# Output of a DFT surrogate for materials that may not exist

I4/mcm CuAl2(101) on Pnma Na2S5(011) by ML-r²SCAN+rVV10 with HSE06 band edges (remark: this method failed a lab check) → electron injection barrier 1.67 eV
cubic BaF₂(111) contacted by cubic Nb(110) by ML-r²SCAN+rVV10 with HSE06 band edges (remark: this method failed a lab check) → electron injection barrier 2.17 eV
Pm-3m ScAl3(110) on R-3 ZnGeO3(0001) by ML-r²SCAN+rVV10 with HSE06 band edges (remark: this method failed a lab check) → electron injection barrier 0.22 eV
P21/m HfTe3(001) on P2/c ScTaO4(010) by ML-r²SCAN+rVV10 with HSE06 band edges (remark: this method failed a lab check) → electron injection barrier 3.02 eV